LaYO3/KTaO3 on BiIn0.5Y0.5O3(001)
functional: an ML model of a dielectric-dependent hybrid+SOC
remark: this method failed a lab check
CBO (second layer relative to the first layer): -3.19 eV

PbZrxSn1−xO3 (x = 0.25)/LaScO3 heterojunction, pseudomorphic on LaScO3(001)
functional: an ML model of a dielectric-dependent hybrid+SOC
remark: this method failed a lab check
CBO (second layer relative to the first layer): 2.17 eV

PbSnO3/BaxPb1−xTiO3 (x = 0.5) heterojunction, pseudomorphic on KTaO3(001)
functional: an ML model of a dielectric-dependent hybrid+SOC
remark: this method failed a lab check
CBO (second layer relative to the first layer): -0.25 eV

BaZrxGe1−xO3 (x = 0.25)/BaxSr1−xTiO3 (x = 0.5) heterojunction, pseudomorphic on Ba0.5Sr0.5TiO3(001)
functional: an ML model of a dielectric-dependent hybrid+SOC
remark: this method failed a lab check
CBO (second layer relative to the first layer): -0.31 eV

BaxSr1−xHfO3 (x = 0.5)/LaAlO3 heterojunction, pseudomorphic on NdInO3(001)
functional: an ML model of a dielectric-dependent hybrid+SOC
remark: this method failed a lab check
CBO (second layer relative to the first layer): -0.43 eV

BiAl0.25Lu0.75O3/KNb0.25Sb0.75O3 on LaScO3(001)
functional: an ML model of a dielectric-dependent hybrid+SOC
remark: this method failed a lab check
CBO (second layer relative to the first layer): -2.07 eV

β-(AlxGa1−x)2O3 (x = 0.625)/β-Al1.5In0.25Ga0.25O3 heterojunction, pseudomorphic on β-Al1.25In0.25Ga0.5O3(001)
functional: an ML model of a dielectric-dependent hybrid+SOC
remark: this method failed a lab check
CBO (second layer relative to the first layer): -0.26 eV

β-Al0.25In0.25Ga1.5O3/β-(AlxGa1−x)2O3 (x = 0.375) heterojunction, pseudomorphic on β-Al0.75Ga1.25O3(001)
functional: an ML model of a dielectric-dependent hybrid+SOC
remark: this method failed a lab check
CBO (second layer relative to the first layer): 0.71 eV